lithium calcium silicate (No. 121), Li-on-Si antisite / ML-r2SCAN with HSE06 band edges (remark: further charges may be stable) / acceptor level (0/-1) above E_v: 2.02 eV